ML-r2SCAN+rVV10 with HSE06 band edges gives CuZn(110) on LiYF4(112) (scheelite structure) an electron Schottky barrier of 4.1 eV. ML-r2SCAN+rVV10 with HSE06 band edges gives PdCu$_{3}$ (111)/rhombohedral lanthanum aluminate (0001), lattice match 3 (remark: this method failed a lab check) an electron Schottky barrier of 1.6 eV. ML-r2SCAN+rVV10 predicts that the (10-1) surface of Eu2SiSe4 in P21/m has an ionisation energy of 3.0 eV. ML-hybrid DFT (HSE06) gives V$_{Rb}$ in La$_{2}$LiRbSe$_{4}$ in #63 (remark: further charges may be stable) a (0/-) CTL above the VBM of 0.3 eV. ML-hybrid DFT (HSE06) predicts that GeO$_{20}$Pd$_{6}$Sn$_{3}$ in #81 has an estimated band gap E$_{g}$ of 2.5 eV. ML-DFT (r2SCAN) predicts that NSnVZr$_{2}$ in #123 has an estimated band gap E$_{g}$ of 0.0 eV. ML-hybrid DFT (HSE06) predicts that amorphous Sb69Al25Sc6 oxide (remark: a learned potential made the glass) has an estimated electronic band gap taking tail states into account of 3.7 eV. an ML model of a dielectric-dependent hybrid with spin–orbit coupling gives the NaNb$_{0.25}$Ta$_{0.75}$O$_{3}$–YSc$_{0.25}$Al$_{0.75}$O$_{3}$ heterointerface (substrate: NaTaO$_{3}$(001)) (remark: this method failed a lab check) a CBO (YAl$_{0.75}$Sc$_{0.25}$O$_{3}$ − NaTa$_{0.75}$Nb$_{0.25}$O$_{3}$) of 3.0 eV. ML-r2SCAN+rVV10 predicts that C4H10Sb in P-1 has a shear modulus of 5 GPa. ML-r2SCAN+rVV10 predicts that Rb3UCe2S6 in C2/m has a hole effective mass of 20 m₀. ML-r2SCAN+rVV10 predicts that a (010)-oriented surface of Bi$_{2}$S$_{5}$Se$_{3}$W$_{2}$ in #14 has an ionisation energy of 5.1 eV. ML-r2SCAN+rVV10 with HSE06 band edges gives molybdenum (110)/YNiO$_{2}$ (10$\bar{1}$0) [P6$_{3}$/mmc] (remark: this method failed a lab check) an electron Schottky barrier of 1.4 eV. ML-r2SCAN+rVV10 with HSE06 band edges predicts that niobium (110)/La-terminated lanthanum oxyorthosilicate (010) has an electron Schottky barrier of 1.7 eV. ML-r2SCAN+rVV10 gives Cs2Pd3SnSe6 in R-3m an electron band mass of 0.5 m₀. ML-r2SCAN+rVV10 predicts that Te$_{38}$Se$_{34}$Sb$_{28}$ glass (remark: a learned potential made the glass) has a modulus of elasticity in tension of 20 GPa. an ML model of a dielectric-dependent hybrid with spin–orbit coupling predicts that the KSb$_{0.75}$Ta$_{0.25}$O$_{3}$–KNb$_{0.25}$Ta$_{0.75}$O$_{3}$ heterointerface (substrate: BiScO$_{3}$(001)) (remark: this method failed a lab check) has a CBO (KTa$_{0.75}$Nb$_{0.25}$O$_{3}$ − KTa$_{0.25}$Sb$_{0.75}$O$_{3}$) of 0.9 eV. an ML model of a dielectric-dependent hybrid with spin–orbit coupling predicts that the β-Al$_{1.5}$In$_{0.25}$Ga$_{0.25}$O$_{3}$–β-Ga$_{0.75}$Al$_{1.25}$O$_{3}$ heterointerface (substrate: β-Al$_{0.5}$In$_{0.5}$GaO$_{3}$(010)) (remark: this method failed a lab check) has a VBO (β-Al$_{1.5}$In$_{0.25}$Ga$_{0.25}$O$_{3}$ − β-Al$_{1.25}$Ga$_{0.75}$O$_{3}$) of -0.1 eV. ML-r2SCAN+rVV10 predicts that Ca$_{2}$Cd$_{4}$MgS$_{7}$Se$_{3}$U in #14 has an incompressibility of 56 GPa. ML-hybrid DFT (HSE06) predicts that calcium gallate in #9 has an estimated band gap E$_{g}$ of 4.6 eV. ML-r2SCAN with HSE06's shift gives amorphous Ge13Se67Te20 (remark: a learned potential made the glass; this method failed a lab check) an estimated Tauc-plot optical bandgap of 1.2 eV. ML-r2SCAN+rVV10 with HSE06 band edges predicts that platinum (001)/strontium fluoride (111) has an electron Schottky barrier of 4.6 eV. ML-DD-RSH-CAM gives O vacancy in ZrMo2O8 in P213 (remark: further charges may be stable) a (+/0) CTL above the VBM of 5.6 eV. ML-r2SCAN+D3 predicts that Se$_{53}$Ge$_{38}$Si$_{9}$ glass (remark: a learned potential made the glass) has a formation energy of -0.2 eV per atom. ML-hybrid DFT (HSE06) gives Ga$_{2}$NaTe$_{4}$Tl in #97 an estimated band gap E$_{g}$ of 1.4 eV.